TiRh3/AlN (10-10) interface; ML-DFT-r2SCAN; interfacial energy 2.10 J/m^2
CaSi on CdSe(10-10); ML-DFT-r2SCAN; interfacial energy -1.59 J/m^2
CoGa3 on InAs(001); ML-DFT-r2SCAN; interfacial energy 0.79 J/m^2
ErAs/H-terminated diamond (110) interface; ML-DFT-r2SCAN; interfacial energy 0.44 J/m^2
InBi on diamond(110); ML-DFT-r2SCAN; interfacial energy 4.34 J/m^2
ScPt3/O-terminated diamond (100) interface; ML-DFT-r2SCAN; interfacial energy -2.36 J/m^2
Re3B/AlP (110) interface; ML-DFT-r2SCAN; interfacial energy 1.84 J/m^2
YGa2/Si (100) interface, with segregated Au; ML-DFT-r2SCAN; interfacial energy 0.56 J/m^2
TiC on 3C-SiC(001); ML-DFT-r2SCAN; interfacial energy 1.98 J/m^2
BeCu/H-terminated diamond (100) interface; ML-DFT-r2SCAN; interfacial energy 2.04 J/m^2
VNi2/AlN (10-10) interface; ML-DFT-r2SCAN; interfacial energy 2.59 J/m^2
ZrNi2Si2/AlN (0001) interface; ML-DFT-r2SCAN; interfacial energy 2.12 J/m^2
NiSi2 on F-terminated diamond(110); ML-DFT-r2SCAN; interfacial energy -3.60 J/m^2
ScGa2/GaN (0001) interface; ML-DFT-r2SCAN; interfacial energy 0.54 J/m^2
Pd2As/c-BN (001) interface; ML-DFT-r2SCAN; interfacial energy 4.76 J/m^2
Er5Si3/GaAs (100) interface; ML-DFT-r2SCAN; interfacial energy -0.97 J/m^2
La2Ni3/Si (110) interface; ML-DFT-r2SCAN; interfacial energy -1.25 J/m^2
NbN/c-BN (110) interface; ML-DFT-r2SCAN; interfacial energy 2.69 J/m^2
Ca5Au2/CdSe (10-10) interface; ML-DFT-r2SCAN; interfacial energy -2.54 J/m^2
TiRu/AlGaSb2 (001) interface; ML-DFT-r2SCAN; interfacial energy 0.94 J/m^2
MgIn/6H-SiC (0001) interface; ML-DFT-r2SCAN; interfacial energy 1.45 J/m^2
ZrNi/c-BN (001) interface; ML-DFT-r2SCAN; interfacial energy 2.94 J/m^2
BeCo/InP (100) interface; ML-DFT-r2SCAN; interfacial energy 0.64 J/m^2
TiC on Ga2AsP(001); ML-DFT-r2SCAN; interfacial energy 0.58 J/m^2
Co/AlP (110) interface; ML-DFT-r2SCAN; interfacial energy 1.75 J/m^2
YAu/c-BN (110) interface; ML-DFT-r2SCAN; interfacial energy 2.66 J/m^2
TaNi2/CdZnTe2 (001) interface; ML-DFT-r2SCAN; interfacial energy 1.18 J/m^2
PtSn2/CdTe (001) interface; ML-DFT-r2SCAN; interfacial energy 0.64 J/m^2
W5Si3/Si (100) interface, with segregated Sb; ML-DFT-r2SCAN; interfacial energy 1.52 J/m^2
TaMoN/GaN (000-1) interface; ML-DFT-r2SCAN; interfacial energy -0.28 J/m^2
Gd on GaN(0001); ML-DFT-r2SCAN; interfacial energy -3.00 J/m^2
ScB2/CdZnTe2 (110) interface; ML-DFT-r2SCAN; interfacial energy 1.10 J/m^2